Estimated by a model fitted to DFT

{"formula": "cubic NbC(100)/cubic PbTe(100)", "xc": "ML-r2SCAN+rVV10", "remark": "this method failed a lab check: work of separation", "separation work [J/m^2]": 0.9}
{"formula": "I41/amd WB(112) on P63/mmc C(0001)", "xc": "ML-r2SCAN+rVV10", "separation work [J/m^2]": 0.5}
{"formula": "P-3m1 TiS2(0001) on Fm-3m TbN(100)", "xc": "ML-r2SCAN+rVV10", "separation work [J/m^2]": 1}
{"formula": "cubic TmAu(100)/marcasite-type NiSb2(101)", "xc": "ML-r2SCAN+rVV10", "separation work [J/m^2]": 2.4}
{"formula": "bcc Mo(110)/cubic ScAs(100)", "xc": "ML-r2SCAN+rVV10", "separation work [J/m^2]": 2.7}
{"formula": "Fd-3m MgCu2(111) on I4/mmm Ba2ZrO4(001)", "xc": "ML-r2SCAN+rVV10", "remark": "this method failed a lab check: work of separation", "separation work [J/m^2]": 1.4}
{"formula": "hexagonal Mg(10-10)/triclinic HfZrO4(001) [baddeleyite (001)]", "xc": "ML-r2SCAN+rVV10", "remark": "this method failed a lab check: work of separation", "separation work [J/m^2]": 1.3}
{"formula": "Pnma SrRuO3(010) on P6/mmm LaCu2(10-11)", "xc": "ML-r2SCAN+rVV10", "separation work [J/m^2]": 3.9}
{"formula": "Ba(110) on top of ScN(001) (rock salt type)", "xc": "ML-r2SCAN+rVV10", "remark": "this method failed its lab check", "ideal work of separation (W_sep) [J/m^2]": 0.7}
{"formula": "hexagonal Hf5Ge3(10-10)/cubic ZrRu(110)", "xc": "ML-r2SCAN+rVV10", "separation work [J/m^2]": 4.3}
{"formula": "hexagonal Ta4AlC3(0001)/cubic SrTl(111)", "xc": "ML-r2SCAN+rVV10", "separation work [J/m^2]": 2.3}
{"formula": "orthorhombic ScSi(111)/TaN(10-10) [P-62m]", "xc": "ML-r2SCAN+rVV10", "separation work [J/m^2]": 3.1}
{"formula": "Pm-3m PrCd(111) on R-3m NaTmS2(10-14)", "xc": "ML-r2SCAN+rVV10", "remark": "this method failed a lab check: work of separation", "separation work [J/m^2]": 1.1}
{"formula": "cubic FeRh(100)/tetragonal InGaAs2(100) [zincblende (110)]", "xc": "ML-r2SCAN+rVV10", "remark": "this method failed a lab check: work of separation", "separation work [J/m^2]": 2.3}
{"formula": "P-4m2 AlInP2(001) [zincblende (100)] on Fm-3m SrO(100)", "xc": "ML-r2SCAN+rVV10", "separation work [J/m^2]": 0.8}
{"formula": "cementite-type Cr3C(001)/trigonal Co2AlSi2(0001)", "xc": "ML-r2SCAN+rVV10", "separation work [J/m^2]": 4.8}
{"formula": "Pm-3m HoTl(110) on Fd-3m LuIr2(110)", "xc": "ML-r2SCAN+rVV10", "separation work [J/m^2]": 3.6}
{"formula": "orthorhombic Zr2Se(010)/rhombohedral SnSb2Te4(0001)", "xc": "ML-r2SCAN+rVV10", "remark": "this method failed a lab check: work of separation", "separation work [J/m^2]": 1.8}
{"formula": "fcc Pd(100)/orthorhombic SiS2(110)", "xc": "ML-r2SCAN+rVV10", "remark": "this method failed a lab check: work of separation", "separation work [J/m^2]": 1}
{"formula": "R-3m PdCoO2(01-12) on Fm-3m BaSe(100)", "xc": "ML-r2SCAN+rVV10", "remark": "this method failed a lab check: work of separation", "separation work [J/m^2]": 0.8}
{"formula": "P-3m1 CaMg2N2(10-11) on Pmc21 AlInN2(010) [wurtzite (10-10)]", "xc": "ML-r2SCAN+rVV10", "separation work [J/m^2]": 1.3}
{"formula": "CsCl-type HoHg(100)/TaN(10-11) [P-6m2]", "xc": "ML-r2SCAN+rVV10", "separation work [J/m^2]": 3.6}
{"formula": "α-Al(111)/cubic AlP(110)", "xc": "ML-r2SCAN+rVV10", "remark": "this method failed a lab check: work of separation", "separation work [J/m^2]": 1}
{"formula": "K(110) on top of ZnGa2O4(001) (spinel type)", "xc": "ML-r2SCAN+rVV10", "remark": "this method failed a lab check: a work of adhesion's change between two substrates", "ideal work of separation (W_sep) [J/m^2]": 1.1}
{"formula": "cubic VN(100)/trigonal BaMg2P2(10-11)", "xc": "ML-r2SCAN+rVV10", "remark": "this method failed a lab check: work of separation", "separation work [J/m^2]": 0.9}
{"formula": "Pm-3m TmIn3(100) on P63/mmc Zn(0001)", "xc": "ML-r2SCAN+rVV10", "separation work [J/m^2]": 1.6}
{"formula": "P63/mcm Hf5Ge3(10-10) on P4/nmm TaMoN(001)", "xc": "ML-r2SCAN+rVV10", "separation work [J/m^2]": 3.1}
{"formula": "cubic Fe(110)/hexagonal SrPd5(10-10)", "xc": "ML-r2SCAN+rVV10", "separation work [J/m^2]": 3.7}
{"formula": "γ′-Cu3Al(100)/rosiaite-type PbSb2O6(10-11)", "xc": "ML-r2SCAN+rVV10", "remark": "this method failed a lab check: work of separation", "separation work [J/m^2]": 1.8}
{"formula": "α-MoGe2(001)/wurtz-stannite Cu2CdSiS4(110)", "xc": "ML-r2SCAN+rVV10", "remark": "this method failed a lab check: work of separation", "separation work [J/m^2]": 1.3}
{"formula": "Bi(0001) on Ti-ended Ti3SiC2(0001) (312 MAX structure)", "xc": "ML-r2SCAN+rVV10", "remark": "this method has passed no lab check, and failed one on pairs that react", "ideal work of separation (W_sep) [J/m^2]": 2.2}
{"formula": "P63/mmc Zr(10-10) on P4/nmm CuMnAs(100)", "xc": "ML-r2SCAN+rVV10", "separation work [J/m^2]": 3.1}